These calculated values have been blurred a little, so none is exact.

For a N–S defect pair (N(C)–S(C)) in C (Fd3̄m), the pair binding energy (Fermi energy at mid-gap, positive = bound) at the approximate HSE06 level of theory is 2.6 eV.
Next is a Si₀.₆₅₆₂₅Ge₀.₃₁₂₅Sn₀.₀₃₁₂₅/Si heterostructure, (001) orientation, at the in-plane lattice constant of Si₀.₇₅Ge₀.₂₅, where approximate HSE06 with spin–orbit coupling puts the valence band offset ΔEv (positive if lower in Si) at about 0.2 eV.
In approximate r²SCAN, the (+/0) charge transition level above the VBM associated with N on C's site next to a vacancy of C in 3C-SiC (F-43m) is 1.4 eV.
Checked the approximate r²SCAN solute–vacancy pair binding energy (negative = repulsive) for vacancy-assisted diffusion of substitutional In on Ti sites in hcp Ti (P6₃/mmc) and got about 0.2 eV.
Question: For β-Ba₂TiO₄(001) covered by rhombohedral CaSnF₆(011̄2), what is the valence band offset ΔEv (positive if lower in Ba₂TiO₄) in approximate r²SCAN+rVV10 with HSE06 band edges? Answer: about -4.7 eV.
Density functional theory with approximate r²SCAN (VASP, on a learned potential's structure, mesh ang: 32) puts the segregation energy per defect for a Σ3(112) grain boundary in Ir with B in hole 1 and S for its roomy atom and Si for its tight atom at -1.38 eV.
Question: For a C–H defect pair (Cᵢ–Hᵢ) in c-Si, what is the pair binding energy (Cᵢ[0] + Hᵢ[-] → (Cᵢ-Hᵢ)[-], positive = bound) in approximate HSE06? Answer: 2.37 eV.
For reference, the approximate r²SCAN ΔEm for migration in the (0 0 1) plane for interstitial Ru (Ruᵢ) diffusion in hexagonal La₂O₃ (P3̄m1, q = +2) (remark: If the spin changes on the way, to 2 unpaired electrons, the barrier in r2SCAN could be as low as 2.71 eV; If the spin changes on the way, to 2 unpaired electrons, the barrier in HSE06 could be as low as 2.69 eV) is about 3.3 eV.
Using approximate r²SCAN, we find that the Em (3D) for interstitial Al (Alᵢ) diffusion in fluorite-type CaF₂ (Fm3̄m, q = +3) (remark: 2 of the search's elastic bands or relaxations gave no result, which could hide a lower path) is 1.4 eV.
In the approximate r²SCAN+rVV10 with HSE06 band edges description of trigonal Si₃N₄(101̄0) covered by c-BN(110), the valence band offset ΔEv (positive if lower in Si₃N₄) is -0.32 eV.
Here the E_seg (relative to bulk In₀.₂₅Ga₀.₇₅N) for Sc incorporated on Ga or In sites at the In₀.₂₅Ga₀.₇₅N/GaN(0001) heterojunction interface (2.85×10¹⁴ per cm²) (remark: a nearly equal site gives another shift) is given by approximate HSE06 as -0.03 eV.
Modelling a F–Ga defect pair (F(O)–Ga(Al)) in α-Al₂O₃ with approximate r²SCAN, one finds that the lowest obtained energy ΔE_min at 4.16 Å defect spacing and charge +1, measured from the closest-pair configuration is about 0.13 eV.
